Within ML-r2SCAN with HSE06 band edges, Nb3Ge on c-BN(110) (remark: this method failed a lab check) is found to have a Schottky barrier height for electrons of 2.99 eV.

the PdGe/β-Ga2O3(100) interface was studied in ML-r2SCAN with HSE06 band edges (remark: this method failed a lab check), where its Schottky barrier height for electrons equals 0.65 eV.